Approximate values from a learned model for materials that may not exist

[ML-r²SCAN, quasi-harmonic to first order] TiBe3Al2Ge2O12 in C2/c: mean linear thermal expansion at 300 K by r2SCAN = 4.8 10⁻⁶/K
[ML-r²SCAN, quasi-harmonic to first order] Ga4 La8 Ni6 Rh9 in Immm: mean linear thermal expansion at 300 K by r2SCAN = 11.6 10⁻⁶/K
[ML-r²SCAN, quasi-harmonic to first order] Ca1 F6 La2 O2 Sr1 in P4mm: mean linear thermal expansion at 300 K by r2SCAN = 17.1 10⁻⁶/K
[ML-DFT-r2SCAN] Rh3 Si1 in I4/mcm: mean linear thermal expansion at 300 K = 9.1 ppm/K
[ML-r²SCAN, quasi-harmonic to first order] Co9 Cu3 Sn4 in P-31c: mean linear thermal expansion at 300 K by r2SCAN = 15.4 10⁻⁶/K
[ML-DFT-r2SCAN] C25H28O4 in P1: mean linear thermal expansion at 300 K = 23.5 ppm/K
[ML-r²SCAN, quasi-harmonic to first order] HfZrSc5N5 in P21: mean linear thermal expansion at 300 K by r2SCAN = 6.6 10⁻⁶/K
[ML-DFT-r2SCAN] LiGaGe in P63mc: mean linear thermal expansion at 300 K = 18.0 ppm/K
[ML-r²SCAN, quasi-harmonic to first order] Ga3 Mn1 Ni4 in Im-3m: mean linear thermal expansion at 300 K by r2SCAN = 14.5 10⁻⁶/K
[ML-DFT-r2SCAN] CaCo12B6 in R-3m: mean linear thermal expansion at 300 K = 9.4 ppm/K
[ML-r²SCAN, quasi-harmonic to first order] Cd1 Mg4 Se5 in R3m: mean linear thermal expansion at 300 K by r2SCAN = 5.2 10⁻⁶/K
[ML-r²SCAN+U] Ba3 O6 P1 Y1 in Pc: mean linear thermal expansion at 300 K = 11.8 ppm/K